Output of a DFT surrogate for real and hypothetical materials (not first-principles results)

Task: estimate the ML model of the study of a defect (r2SCAN+rVV10, against HSE06's band edges) result for Hᵢ in beryllium zinc tin arsenide BeZnSn₂As₄ (I4̄2m, #121) (remark: further charges may be stable).
Answer: defect's formation energy in mid-gap, under the growth that favours it 1.70 eV

Q: What does ML-HSE06 with spin-orbit coupling where it matters, averaged at 300 K, over all directions give for Mg₂Si₃C₅ (C2/c, #15)?
A: The mean hole mass in HSE06 is 0.81 mₑ.

Q: What does ML-DFT-HSE06 give for the (111) surface of KMg4P3 (P4/mmm) (from the bulk band edges)?
A: The ionization energy is 4.04 eV.

Task: estimate the ML-r2SCAN+rVV10 result for AgInS₂ (101) on top of LaSeF (101̄2), lattice match 2 (remark: this method failed a lab check).
Answer: work of separation 0.87 J/m²

Q: What does an ML model of a dielectric-dependent hybrid + SOC give for the SrSnₓGe₁₋ₓO₃ (x = 0.75)/SrₓPb₁₋ₓHfO₃ (x = 0.5) heterojunction on Sr₀.₅Pb₀.₅Ti₀.₇₅Ge₀.₂₅O₃(001) (remark: this method failed a lab check)?
A: The electron barrier from the first layer into the second is 1.27 eV.

Task: estimate the ML-DFT-HSE06 result for the yttrium scandium sulfide YScS₃ (P2₁/m, #11).
Answer: predicted band gap 2.06 eV

Task: estimate the ML-r2SCAN+rVV10 result for the Ba-Ca-Pt-Al compound BaCaPtAl (R3m, #160).
Answer: predicted band gap 0.00 eV

Task: estimate the ML-DFT-r2SCAN result for the yttrium indium aluminum oxide YInAl₂O₆ (Pmn2₁, #31).
Answer: predicted band gap 4.25 eV

Task: estimate the ML-r2SCAN+rVV10 with HSE06 band edges result for F_O in paralaurionite (PbOHCl) (at the defect's most favorable μ limit) (remark: further charges may be stable).
Answer: formation energy with Fermi level in mid gap 0.97 eV

Q: What does ML-r2SCAN+rVV10 with HSE06 band edges give for the NbSb₂ (001)/SrMoO₄ (001) contact (remark: this method failed a lab check)?
A: The electron barrier is 0.61 eV.

Task: estimate the ML-DFT-r2SCAN result for the Mo-Co compound MoCo₃ (R3̄m, #166) (remark: without LO-TO splitting).
Answer: highest zone-center phonon 292 cm⁻¹

Q: What does ML-DFT-r2SCAN give for La2Te2O7 (Fd-3m)?
A: The predicted band gap is 1.17 eV.

Task: estimate the ML-DFT-r2SCAN result for the (201) Ba₈AsN₂ surface (C2/m, #12).
Answer: adsorption energy of N by r2SCAN -0.75 eV

Task: estimate the ML-r2SCAN with HSE06 band edges result for a Ru₂P/SiGe (110) stack (remark: this method failed a lab check).
Answer: electron barrier 0.64 eV

Task: estimate the ML-DFT-r2SCAN result for the (001) face of Y-Cu-Zn-Ga compound YCu₄Zn₄Ga₄ (I4/mmm, #139).
Answer: work function 4.11 eV

Q: What does ML-r2SCAN+rVV10 with HSE06 band edges give for Hf (0001)/ML InSe (remark: this method failed a lab check)?
A: The electron barrier is 0.98 eV.